Surrogate-model predictions

We ran ML-estimated r²SCAN+rVV10 on a film of Hf<sub>2</sub>S(0001) [P6<sub>3</sub>/mmc] on NbSb<sub>2</sub>(10-1) [C2/m] and found that its work per unit area to separate the interface into two free surfaces is 2.7 J/m2.
When a film of Pb(100) [Fm-3m] on ScPdSb(110) [F-43m] is calculated with ML-estimated r²SCAN+rVV10 (remark: this method failed a lab check: work of separation), the work per unit area to separate the interface into two free surfaces is 1.3 J/m2.